Properties predicted by machine learning for known or invented materials.

[ML-r²SCAN+rVV10 with HSE06 band edges] Pt3Sn(111) on BeO(10−10) (wurtzite structure): n-type Schottky barrier = 5.75 eV
[ML-r²SCAN+rVV10] stack of two VOBr2 monolayers (remark: this method failed a lab check): energy per unit area required to separate the layers = 0.235 J m⁻²
[ML-r2SCAN meta-GGA] SrZrSi2O7 in C2: predicted bandgap energy = 5.31 eV
[ML-r2SCAN meta-GGA] Y4Pt2In5 in Pbam, (231) surface: vacuum work function = 3.78 eV
[ML-r2SCAN meta-GGA] Sr4ZrN4 in P-1: electron effective mass = 0.40 m0
[ML-r2SCAN meta-GGA] crystalline Rh3Mo on amorphous Al2O3 with 7 O/nm² between them (remark: a learned potential made the glass): work of separation with slabs frozen at the interface geometry = 1.78 J m⁻²
[ML-r²SCAN+rVV10 with HSE06 band edges] SrSe in Fm-3m, As on Se's site (remark: further charges may be stable): E(+/0) - E_VBM = 0.39 eV
[ML-r2SCAN meta-GGA] Mn in P4_132, dilute solid solution of ruthenium: solution enthalpy referenced to the pure solute element = -0.56 eV